Approximate values from a learned model for materials that may not exist.

- LiZrRuSb in F-43m, No. 216: ML-r2SCAN mh 0.65 m_e
- Al₂VS₄ in C2/m, No. 12: ML-r2SCAN, averaged at 300 K, over all directions direction-averaged hole mass 2.88 m_e